Estimates, from a fitted model

ML-estimated static dielectric constant:
Mn2BaS2O, 14.3
Ca4LuB3O10, 10.2
Bi0.4Y0.6VO4, 22.2
LiSc3F10, 8.1
PPbSe2.95S0.05, 29.8
Mg0.8Ge0.2As2, 16.2
Fe2Sr2S5, 17.1
terbium sesquiselenide, 19.8
Cs3ClO5, 7.1
PbMoNiSrO6, 23.3
Mg0.66Be0.34O, 9.4
Ba0.0075Hf0.25S2Sn0.25Ti0.2425Zr0.25, 40.2
CuTiTaTbS7, 27.4
BeAlGeO5H, 7.1
LiGeBiO4, 17.2
Ba2CdFe2O6, 18.2